Properties predicted by machine learning for possibly hypothetical materials.

compound	functional	remark	conduction band offset (CBO, barrier for electrons) [eV]
amorphous La0.5Ti0.5O1.27N0.32 deposited on SiGe3	ML-r²SCAN with hybrid band edges	a learned potential made the glass; this method failed a lab check	1.6
amorphous Nb2O5 on Ge7Sn	ML-r²SCAN with hybrid band edges	a learned potential made the glass; this method failed a lab check	1.4
amorphous Pr0.7Si0.3O1.65 on monolayer WS2	ML-r²SCAN with hybrid band edges	a learned potential made the glass; this method failed a lab check; 4f levels left out	3.2
amorphous Sc0.7Mg0.3O1.35 deposited on 4H-SiC	ML-r²SCAN with hybrid band edges	a learned potential made the glass; this method failed a lab check	0.6
amorphous Sr0.5Al0.5O1.5N0.17 deposited on GaN	ML-r²SCAN with hybrid band edges	a learned potential made the glass; this method failed a lab check	2.0
amorphous Bi2Ti2O7 deposited on GaN	ML-r²SCAN with hybrid band edges	a learned potential made the glass; this method failed a lab check	0.6
amorphous Hf0.6Dy0.4O1.8 deposited on 4H-SiC	ML-r²SCAN with hybrid band edges	a learned potential made the glass; this method failed a lab check; 4f levels left out	0.5
amorphous Al0.7Y0.3O0.91N0.39 deposited on 4H-SiC	ML-r²SCAN with hybrid band edges	a learned potential made the glass; this method failed a lab check	0.5
amorphous Mg0.4Zn0.6O deposited on GaN	ML-r²SCAN with hybrid band edges	a learned potential made the glass; this method failed a lab check	-0.2
amorphous B0.5P0.5O1.22N0.52 deposited on GaN	ML-r²SCAN with hybrid band edges	a learned potential made the glass; this method failed a lab check	4.3
amorphous Ta0.6Sc0.4O2.1 deposited on SiGe	ML-r²SCAN with hybrid band edges	a learned potential made the glass; this method failed a lab check	1.4
amorphous Sr2La2O5 deposited on Si	ML-r²SCAN with hybrid band edges	a learned potential made the glass; this method failed a lab check	1.2
amorphous Al0.9Si0.1O1.55 on GaAs	ML-r²SCAN with hybrid band edges	a learned potential made the glass; this method failed a lab check	2.4
amorphous Sm0.5Hf0.5O1.07N0.46 deposited on GaN	ML-r²SCAN with hybrid band edges	a learned potential made the glass; this method failed a lab check; 4f levels left out	1.1
amorphous Ga0.7Dy0.3O1.5 deposited on InAs	ML-r²SCAN with hybrid band edges	a learned potential made the glass; this method failed a lab check; 4f levels left out	1.9
amorphous Mg0.8Hf0.2O1.2 deposited on Si3Ge	ML-r²SCAN with hybrid band edges	a learned potential made the glass; this method failed a lab check	1.8
amorphous Al0.5Zr0.5O1.5N0.17 deposited on 1L MoS2	ML-r²SCAN with hybrid band edges	a learned potential made the glass; this method failed a lab check	1.9
amorphous Hf0.6Rh0.4O1.8 deposited on GaN	ML-r²SCAN with hybrid band edges	a learned potential made the glass; this method failed a lab check	1.0
amorphous Hf0.9Lu0.1O1.95 deposited on GaAs	ML-r²SCAN with hybrid band edges	a learned potential made the glass; this method failed a lab check	2.1
amorphous Si1O1.22N0.52 on InAs	ML-r²SCAN with hybrid band edges	a learned potential made the glass; this method failed a lab check	4.5
amorphous Zn0.8Be0.2O1 on GaN	ML-r²SCAN with hybrid band edges	a learned potential made the glass; this method failed a lab check	-0.1
amorphous Si0.9Al0.1O1.95 deposited on SiGe3	ML-r²SCAN with hybrid band edges	a learned potential made the glass; this method failed a lab check	3.9
amorphous GaAlO3 deposited on InGaAs2	ML-r²SCAN with hybrid band edges	a learned potential made the glass; this method failed a lab check	1.6
amorphous Ge0.8Y0.2O1.63N0.18 deposited on GaN	ML-r²SCAN with hybrid band edges	a learned potential made the glass; this method failed a lab check	1.0